| crystal | symmetry | method | electron effective mass [m_e] |
|---|---|---|---|
| KCsSe | Pnma, orthorhombic | ML-r2SCAN+rVV10 | 0.30 |
| PaAgFrTe₃ | P2₁/m, monoclinic | ML-r2SCAN+rVV10 | 14.1 |